Learned estimates of DFT results for known or invented materials (not simulated directly)

ML-r2SCAN and HSE06 gives AlBeAgO3 in No. 156 a static dielectric constant of 9.
ML-r2SCAN, with HSE06's ε∞ gives TiFeBiCaO6 in No. 146 a static dielectric constant of 42.